formula & space group & method & remark & result \\
\hline
Sr$_{2}$Pm$_{2}$Ge$_{5}$As$_{4}$O$_{21}$ & P2$_{1}$ & ML-DFT-r2SCAN & - & hole mass 9 m_e \\
amorphous Al59Si26Y10B5 oxynitride with 50% N & - & ML-r2SCAN+rVV10 & a learned potential made the glass & Young's modulus 171 GPa \\
Zr(0001) on top of MgF$_{2}$(110) & - & ML-r2SCAN+rVV10 with HSE06 band edges & - & electron barrier 2.3 eV \\
Y$_{2}$CaN (10$\bar{1}$4) & R$\bar{3}$m & ML-DFT-r2SCAN & - & work function 2.8 eV \\
Ag$_{2}$Sb$_{2}$O$_{3}$F$_{6}$ & P3$_{1}$21 & ML-DFT-HSE06 & - & estimated band gap 2.4 eV \\
Ag$_{2}$GeSeS$_{2}$ & Cmc2$_{1}$ & ML-DFT-r2SCAN & - & shear modulus 14 GPa \\
K(100)/cubic GaN(110), lattice match 2 & - & ML-r2SCAN+rVV10 with HSE06 band edges & this method failed a lab check & electron barrier 0.4 eV \\
amorphous SiLaON (34.2 at.% Si, 2.6 at.% La, 44.9 at.% O and 18.3 at.% N) & - & an ML model of a learned potential & - & density 2.8 g/cm³ \\
ThPdAl2 & I4/mmm & ML-DFT-r2SCAN & - & shear modulus 46 GPa \\
La$_{5}$Mn$_{4}$Zn$_{6}$Rh$_{10}$ & P$\bar{4}$2m & ML-DFT-r2SCAN & - & resistivity at 300 K 75 μΩ cm \\
cadmium metasilicate & Pbca & ML-DFT-r2SCAN & - & bulk modulus 109 GPa \\
ZnCu (001) & P4/mmm & ML-RPBE & - & adsorption energy of H by RPBE 0.1 eV \\